Every entry in this file is a machine-learned estimate of what the listed functional would return, not a calculated or measured result. Some random noise has been added.

At the surrogate r2SCAN level, the interface segregation energy for interstitial Ag at the buried interface of VGe2 (CrSi2 type)-covered Ge(110) (remark: an idealized interface) is -2.22 eV.
This section concerns a film of In(101) on tetragonal zirconia-type ZrO2(001) with O at a dose of 4.8e14 cm^-2 at the interface (remark: this method failed a lab check: a work of adhesion's change between two substrates), whose impurity-modified work of separation in surrogate r2SCAN+rVV10 is 1.15 J/m2.
Q: What is the surrogate HSE06 neutral-pair binding energy (positive when the pair is more stable than its separate neutral parts) for the nearest-neighbour configuration of O at an interstitial site and Ca substituting for Ge in SiGe, ordered as zinc blende (the real alloy is random)? A: 1.7 eV.
As for an extra W atom between lattice sites at the interface between Mo3Si and SiGe(110) (remark: an idealized interface), the best-site segregation energy (interface minus semiconductor interior) with surrogate r2SCAN comes out at about -2.2 eV.
The short answer is that the surrogate r2SCAN work of separation (relaxed separated slabs minus the joined interface, per unit area, with the impurity on its preferred side) for scheelite-type SrMoO4(001) covered first with 6.0e14 C atoms per square centimetre and then with Ni(111) (remark: not checked against measurements) is about 0.51 J/m2.
The short answer is that the surrogate r2SCAN bulk-to-interface segregation energy for interstitial vanadium at the boundary between Si(111) and a film of RhSn2 (remark: an idealized interface) is about -1.5 eV.
Property: relaxed separation work (lower of the values for leaving the impurity on the film or on the substrate); system: TaSi2(11-21) (C40 structure) covered first with Al at a coverage of 0.67 ML and then with Ag(001) (remark: not checked against measurements); surrogate r2SCAN value: 2.0 J/m².
In this work, the neutral binding energy (referenced to the two isolated neutral defects, positive if pairing is favoured) for an interstitial Hf atom with F on the O sublattice as its nearest neighbour in cuprite Cu2O at the surrogate HSE06 level is 2.1 eV.
The surrogate r2SCAN data give the dopant segregation energy for a single Ti interstitial at the plane of contact between Ru and Si(111) (remark: an idealized interface) as about -3.1 eV.
Surrogate HSE06 neutral-pair binding energy (positive when the pair is more stable than its separate neutral parts) for one Si atom in place of a host Ge atom directly beside Nb occupying one Ge site in Ge (Fd-3m): 0.1 eV.
In this work, the pair binding strength (energy by which the neutral pair lies below its separate neutral constituents) for O occupying one Si site with Cd on a host lattice site as its nearest neighbour in silicon at the surrogate HSE06 level is 2.4 eV.
Question: For TaN(11-20) (ε-TaN structure) coated with CoAl(110), with F at a dose of 1.4e15 cm^-2 at the boundary (remark: this method has passed no lab check, and failed one on pairs that react), what is the relaxed interfacial work of separation in surrogate r2SCAN+rVV10? Answer: 0.63 J/m².
Question: For the first-neighbour pair formed by Sr on a host lattice site and interstitial Hf in Ge (Fd-3m) (remark: all defects neutral), what is the defect-pair binding energy in surrogate HSE06? Answer: 2.7 eV.
Evaluating the interfacial work of separation (both surfaces relaxed, impurity retained by the one that binds it more strongly) for anti-CdI2-type Ta2C(0001) coated with Ir(111), with B impurities at 1.2e15 cm⁻² at the boundary (remark: not checked against measurements) with surrogate r2SCAN gives 4.8 J/m².
Within surrogate HSE06, the total binding energy (neutral cluster relative to all its separate neutral parts, positive if bound) for the vacancy-centred Ga2PV cluster in silicon comes to 4.4 eV.
